Machine-learning estimates, not calculations

| compound | space group | case | theory | result |
|---|---|---|---|---|
| 3C-SiC | - | nearest-neighbour configuration of the Mg_Si substitutional defect and one O atom in place of a host C atom | estimated HSE06 | binding energy for Mg_Si(-2) + O_C(+2) → Mg_Si–O_C(0) 3.57 eV |
| ferroelectric orthorhombic HfO2 | - | Lu_Hf-Zr_Hf pair | ML-HSE06 | binding energy for Lu_Hf(0) + Zr_Hf(0) → Lu_Hf–Zr_Hf(0) -0.01 eV |
| diamond cubic Si | Fd-3m | Be on Si's site next to interstitial Na | ML-estimated HSE06 | binding energy (positive if they attract) (Be_Si(-2) + Na_i(+1) → Be_Si–Na_i(-1)) 0.95 eV |
| zinc-blende SiGe | F-43m | Li_Si-H_i complex, an ordered alloy | surrogate HSE06 | binding energy when E_F lies at the conduction band's bottom 0.42 eV |
| bixbyite In2O3 | - | interstitial Cu with substitutional Hf on the In site as its nearest neighbour | ML-HSE06 | binding energy (positive if they attract) (between neutral defects) -0.25 eV |
| BN | F-43m | Se in place of one N atom beside substitutional S on the N sublattice | estimated HSE06 | binding energy at E_F = the valence band's top -0.97 eV |
| corundum (Al2O3) | - | W at a site normally held by Al as a nearest neighbour of Fe at a site normally held by Al | ML-HSE06 | binding energy (positive if they attract) (Fermi level at mid-gap) 0.66 eV |
| monoclinic Ga2O3 | - | Se substituting for O next to an extra, interstitial Li atom | surrogate HSE06 | binding energy (attraction positive) for Se_O(+2) + Li_i(+1) → Se_O–Li_i(+3) -0.45 eV |
| wurtzite AlN | - | Re_Al-N_i complex | ML-estimated HSE06 | complex binding energy with E_F at mid-gap 2.27 eV |
| zinc-blende InP | - | Mo on the In sublattice directly beside the C_In substitutional defect | ML-predicted HSE06 | energy gain upon C_In(+1) + Mo_In(-1) → C_In–Mo_In(0) 0.64 eV |
| α-GaN | - | sodium substituting for gallium beside hafnium on the gallium site | ML-predicted HSE06 | complex binding energy, Hf_Ga(+1) + Na_Ga(0) → Hf_Ga–Na_Ga(+1) 0.33 eV |
| zinc-blende GaAs | - | Be substituting for Ga next to Te in place of one As atom | estimated HSE06 | binding energy of the pair in charge state 0 0.48 eV |
| A-type La2O3 | - | Fe_La-Sr_La pair | ML-HSE06 | binding energy associated with Fe_La(0) + Sr_La(-1) → Fe_La–Sr_La(-1) 0.13 eV |
| α-quartz SiO2 | P3221 | Y-on-Si substitution immediately neighbouring a single O vacancy | ML-estimated HSE06 | defect-pair binding energy for Y_Si(0) + v_O(+2) → Y_Si–v_O(+2) 3.01 eV |
| rhombohedral LaAlO3 | - | substitutional Cl on the O site with Na occupying one La site as its nearest neighbour | surrogate HSE06 | binding energy associated with Cl_O(+1) + Na_La(0) → Cl_O–Na_La(+1) 1.03 eV |